Na5RbF4 (space group I4/mmm) by ML-r2SCAN + spin-orbit coupling => conduction-band spin-splitting coefficient α 0.0000 eV Å
BeNNa (space group Cmce) by ML-r2SCAN + spin-orbit coupling => conduction-band spin-splitting coefficient α 0.0000 eV Å
K₂O₉V₂W (space group C2/c) by ML-r2SCAN + spin-orbit coupling => conduction-band spin-splitting coefficient α 0.0000 eV Å
Ca4O3(OH)2 (space group P-3m1) by ML-r2SCAN + spin-orbit coupling => conduction-band spin-splitting coefficient α 0.0000 eV Å
GeO₉Ra₂Ti₂Zn₂ (space group Pc) by ML-r2SCAN + spin-orbit coupling => conduction-band spin-splitting coefficient α 0.0762 eV Å
K2YV5O15 (space group P4/mbm) by ML-r2SCAN + spin-orbit coupling => conduction-band spin-splitting coefficient α 0.0000 eV Å
Br₈Ga₂Pb (space group C2/m) by ML-r2SCAN + spin-orbit coupling => conduction-band spin-splitting coefficient α 0.0000 eV Å
P₂RaTh (space group R3̄m) by ML-r2SCAN + spin-orbit coupling => conduction-band spin-splitting coefficient α 0.0000 eV Å
PbHfO4 (space group I41md) by ML-r2SCAN + spin-orbit coupling => conduction-band spin-splitting coefficient α 0.1066 eV Å
C₁₆H₁₆F₂NiNO₃ (space group P1̄) by ML-r2SCAN + spin-orbit coupling => conduction-band spin-splitting coefficient α 0.0000 eV Å
As₂CaMg₂O₈ (space group R3̄) by ML-r2SCAN + spin-orbit coupling => conduction-band spin-splitting coefficient α 0.0000 eV Å
ClCs₅F₄ (space group C2/m) by ML-r2SCAN + spin-orbit coupling => conduction-band spin-splitting coefficient α 0.0000 eV Å